Learned estimates of DFT results for materials that may not exist (not first-principles results)

[ML-r²SCAN] Si0.58Al0.42O0.971N0.546 glass (remark: a learned potential made the glass): estimated electronic band gap taking tail states into account = 3.55 eV
[ML-HSE] Si19As3Te78 glass (remark: a learned potential made the glass): estimated bandgap without tail states = 1.49 eV
[ML-r²SCAN] 38.5Al2O3–51.9SiO2–9.6Sc2O3 glass (mol%) (remark: a learned potential made the glass): estimated electronic band gap taking tail states into account = 4.32 eV
[ML-r²SCAN] Si0.58Mg0.42O0.823N0.505 glass (remark: a learned potential made the glass): estimated electronic band gap taking tail states into account = 3.24 eV
[ML-r²SCAN+D3] amorphous Ge25As23Te52 (remark: a learned potential made the glass): estimated bandgap without tail states = 1.00 eV
[ML-r²SCAN] 41Ta2O5–29.9La2O3–29.1SiO2 glass (mol%) (remark: a learned potential made the glass): estimated electronic band gap taking tail states into account = 4.01 eV
[ML-HSE] Sb23As25Se52 glass (remark: a learned potential made the glass): estimated bandgap without tail states = 1.90 eV
[ML-r²SCAN] Si0.7Al0.18Sc0.12O1.023N0.551 glass (remark: a learned potential made the glass): estimated electronic band gap taking tail states into account = 3.14 eV